- KNaSc2Cd4F16 (Cmmm): ML-r²SCAN mh* 4.0 mₑ
- Co2Zr6Sc (C2/m, no. 12): ML-r²SCAN estimated Eg 0.00 eV
- CuMg3Y (Cmmm, no. 65): ML-r²SCAN B0 50.0 GPa
- CuAsTeSe (P21/c, no. 14), interstitial arsenic (As_i) diffusion, ion charge: 2, path: the easiest: ML-r²SCAN+rVV10 on a learned potential's paths migration barrier 0.43 eV
- YI3(0001) [R-3]/ZnGeAs2(100) [I-42d]: ML-r²SCAN+rVV10 with HSE06 band edges band offset VBM(YI3) − VBM(ZnGeAs2) -2.07 eV
- Tb2BeGe2 (P4/mbm): ML-r²SCAN B0 89 GPa
- Bi2ZnO4 (Imma, no. 74), neutral vacancy on the oxygen sublattice (VO), in the oxygen-rich limit: ML-r²SCAN defect formation energy 2.91 eV
- ZrN(100)/monolayer BiOBr: ML-r²SCAN+rVV10 unrelaxed interfacial cleavage energy 0.87 J/m²
- PaLaS4 (R-3m, no. 166), (11-26)-oriented surface, from the bulk band edges: ML-r²SCAN+rVV10 E_vac − E_VBM 6.03 eV
- MnCoSi5Ge14 (Cm): ML-r²SCAN E_f 0.07 eV atom⁻¹
- amorphous Y70Bi17Zr13 oxide: ML-r²SCAN with HSE06's shift (remark: a learned potential made the glass; this method failed a lab check) estimated band gap energy by the Tauc method 3.90 eV
- Hf3Rh5/4H-SiC(0001) metal-semiconductor junction: ML-r²SCAN with HSE06 band edges (remark: this method failed a lab check) n-SBH 1.40 eV
- Rb2AsIO6 (Pnma, no. 62): ML-r²SCAN electronic part of the relative permittivity at the r²SCAN level 2.85
- BaSe(100) [Fm-3m]/Ba2TiSi2O8(100) [P4bm]: ML-r²SCAN+rVV10 with HSE06 band edges band offset VBM(BaSe) − VBM(Ba2TiSi2O8) 3.05 eV
- WNbCaO6 (P21212, no. 18): ML-r²SCAN+U E_f -2.80 eV atom⁻¹
- junction between GaPSb (Sb content 18.75%) and GaAsSb (Sb content 50%), coherently strained to (001)-oriented GaAs: ML-HSE06+SOC (remark: this method failed a lab check) band offset CBM(GaAs0.5Sb0.5) − CBM(GaP0.8125Sb0.1875) 0.01 eV